Estimates from a network trained on simulations for materials that may not exist (not calculations)

compound & space group & case & theory & surface energy σ [J/m^2] \\
\hline
AlAcF6 & Fm-3m & (110) surface & ML-r²SCAN & 0.64 \\
NbGa & P4/mmm & (101) surface & ML-r²SCAN & 1.63 \\
Na3Sn3NbSi2S14 & P1 & (110) surface & ML-r²SCAN & 0.24 \\
LaNb$_{2}$Al$_{4}$(105) & I4/mmm & - & ML-r²SCAN & 1.64 \\